{"compound": "Rb7TmW7O26", "space_group": "Cm", "method": "ML-r2SCAN", "r2SCAN high-frequency relative permittivity": 2.81}
{"compound": "GeAs2O4", "space_group": "P21/c, monoclinic", "method": "ML-HSE06, on the structure from r2SCAN+rVV10", "electronic contribution to the relative permittivity at the HSE06 level": 3.72}
{"compound": "KRbCl2O8", "space_group": "P63/mmc", "method": "ML-HSE06", "ion-clamped dielectric constant": 2.11}
{"compound": "Ag4CaCl6", "space_group": "R-3c, rhombohedral", "method": "ML-HSE06", "ion-clamped dielectric constant": 3.51}
{"compound": "Y2SnGe3O11", "space_group": "P-1, triclinic", "method": "ML-HSE06, on the structure from r2SCAN+rVV10", "electronic contribution to the relative permittivity at the HSE06 level": 3.41}
{"compound": "Fr2Cs3Sn10F25", "space_group": "P-1", "method": "ML-r2SCAN and r2SCAN+rVV10", "ion-clamped dielectric constant": 2.88}
{"compound": "Be5ZnSe6", "space_group": "C2/m", "method": "ML-r2SCAN and PBEsol+U", "ion-clamped dielectric constant": 6.68}
{"compound": "Zn3P2", "space_group": "Ia-3", "method": "ML-r2SCAN", "r2SCAN high-frequency relative permittivity": 12.3}
{"compound": "Ti7V4O24", "space_group": "P-1, triclinic", "method": "ML-r2SCANh", "ion-clamped dielectric constant": 5.42}
{"compound": "RbNa7SnC7N8O8", "space_group": "P-1", "method": "ML-r2SCAN", "ion-clamped dielectric constant": 2.47}
{"compound": "PbGaO(BO3)", "space_group": "Pnma", "method": "ML-HSE06", "ion-clamped dielectric constant": 3.88}
{"compound": "Ca10Yb2SiSnGe2P8", "space_group": "P-1, triclinic", "method": "ML-r2SCAN", "ion-clamped dielectric constant": 11.2}
{"compound": "ZnSn3O7", "space_group": "Cc, monoclinic", "method": "ML-HSE06", "ion-clamped dielectric constant": 3.91}
{"compound": "Co3BeSe4", "space_group": "P-43m, cubic", "method": "ML-r2SCAN", "ion-clamped dielectric constant": 8.3}
{"compound": "Mg5Ga6O14", "space_group": "Pmma, orthorhombic", "method": "ML-r2SCAN", "ion-clamped dielectric constant": 3.45}
{"compound": "SrHgO2", "space_group": "R-3m, rhombohedral", "method": "ML-r2SCAN", "ion-clamped dielectric constant": 3.51}